MoV3Sn2 (Pmma, no. 51) / ML-r²SCAN / visible light transmission (VLT) through a 10 nm film 17.3 %
Zr3IrPt2Al3 (P-62m) / ML-r²SCAN / visible light transmission (VLT) through a 10 nm film 20.9 %
TiMoCu6 (P4/mmm, no. 123) / ML-r²SCAN / visible light transmission (VLT) through a 10 nm film 21.8 %
Sc2Pd6Sn (P-3m1, no. 164) / ML-r²SCAN / visible light transmission (VLT) through a 10 nm film 22.6 %
Pd15PtSb4 (P4/mmm, no. 123) / ML-r²SCAN / visible light transmission (VLT) through a 10 nm film 16.4 %
TaMn2Zn3Cu3Ir3 (P-3m1, no. 164) / ML-r²SCAN / visible light transmission (VLT) through a 10 nm film 18.8 %
Ba2BiPt3Ge4 (P-4m2, no. 115) / ML-r²SCAN / visible light transmission (VLT) through a 10 nm film 29.4 %
Ca3CuGe3 (C2/m) / ML-r²SCAN / visible light transmission (VLT) through a 10 nm film 27.4 %
CoAs (I4/mmm, no. 139) / ML-r2SCAN+rVV10 / visible light transmission (VLT) through a 10 nm film 27.0 %
Nb2VAsC (P4/mmm, no. 123) / ML-r²SCAN / visible light transmission (VLT) through a 10 nm film 20.3 %
PtAg12Au3 (P4/mmm, no. 123) / ML-r²SCAN / visible light transmission (VLT) through a 10 nm film 50.2 %
Sc3Pd7 (C2/m, no. 12) / ML-r²SCAN / visible light transmission (VLT) through a 10 nm film 17.9 %
HfZnSi3Rh2W4 (C2/m, no. 12) / ML-r²SCAN / visible light transmission (VLT) through a 10 nm film 18.2 %
NbRhPt4 (Cmmm, no. 65) / ML-r²SCAN / visible light transmission (VLT) through a 10 nm film 10.9 %
Sr3Ir2Te4 (C2/m, no. 12) / ML-r2SCAN+rVV10 / visible light transmission (VLT) through a 10 nm film 50.0 %
LaMnRuSi2 (I-4m2, no. 119) / ML-r²SCAN / visible light transmission (VLT) through a 10 nm film 25.4 %
MgFePdIn (F-43m, no. 216) / ML-r²SCAN / visible light transmission (VLT) through a 10 nm film 29.9 %
CrUSe4 (P21/m) / ML-r²SCAN / visible light transmission (VLT) through a 10 nm film 45.1 %
HfMo2Fe9 (R-3m, no. 166) / ML-r²SCAN / visible light transmission (VLT) through a 10 nm film 15.5 %
Sc6SbPo4 (Cmcm) / ML-r²SCAN / visible light transmission (VLT) through a 10 nm film 49.5 %
HfAl4Mn2Ge (P4/mmm, no. 123) / ML-r²SCAN / visible light transmission (VLT) through a 10 nm film 22.5 %
Ca2Pd3AgZn4 (P-4m2, no. 115) / ML-r²SCAN / visible light transmission (VLT) through a 10 nm film 38.5 %
Pd3CuAl4 (R3, no. 146) / ML-r²SCAN / visible light transmission (VLT) through a 10 nm film 24.2 %
Mg2ZnBi2 (Fdd2, no. 43) / ML-r²SCAN / visible light transmission (VLT) through a 10 nm film 15.2 %